Approximate values from a learned model for materials that may not exist (not calculations)

ML-r2SCAN meta-GGA run on Sr₃Ta₄O₁₂ in Im3̄, cubic, neutral oxygen vacancy defect finished: net moment change per monovacancy (ΔM_vac) = 0.00 μB
ML-r²SCAN+rVV10 run on Pb3BiBr3 in I4132, neutral Br vacancy finished: net moment change per monovacancy (ΔM_vac) = 0.88 μB
ML-r2SCAN meta-GGA run on HfTi4As5 in I4/m, neutral As vacancy finished: net moment change per monovacancy (ΔM_vac) = 0.00 μB
ML-r2SCAN meta-GGA run on AlPY in Pa-3, neutral Y vacancy finished: net moment change per monovacancy (ΔM_vac) = 0.00 μB
ML-r2SCAN meta-GGA run on ZrNiO3 in R-3, neutral O vacancy finished: net moment change per monovacancy (ΔM_vac) = 0.00 μB
ML-r²SCANh run on NiFeSe₄ in P2₁/c, monoclinic, neutral selenium vacancy defect finished: net moment change per monovacancy (ΔM_vac) = 0.02 μB
ML-r2SCAN meta-GGA run on Mg₅Au₄Ge in P4/mmm, tetragonal, neutral magnesium vacancy defect finished: net moment change per monovacancy (ΔM_vac) = 0.00 μB
ML-r2SCAN meta-GGA run on Hf2V5C5 in P-1, neutral C vacancy finished: net moment change per monovacancy (ΔM_vac) = 0.01 μB